Estimated by a model fitted to DFT

germanium, Ag$_{\mathrm{Ge}}$–K$_{\mathrm{i}}$ | surrogate HSE06 hybrid DFT | binding energy (positive if they attract) (Fermi level at mid-gap) 0.67 eV
wurtzite beryllium oxide, Li$_{\mathrm{Be}}$–Ti$_{\mathrm{Be}}$ | ML-HSE06 hybrid DFT | binding energy (positive if they attract) (between neutral defects) 5.41 eV
indium phosphide, Lu$_{\mathrm{In}}$–Zn$_{\mathrm{In}}$ | ML-HSE06 hybrid DFT | binding energy (positive if they attract) (Lu_In(0) + Zn_In(-1) → Lu_In–Zn_In(-1)) 0.01 eV
gallium nitride, Te$_{\mathrm{N}}$–C$_{\mathrm{i}}$ | estimated HSE06 hybrid DFT | binding energy (positive if they attract) (Te_N(+1) + C_i(-1) → Te_N–C_i(0)) 0.81 eV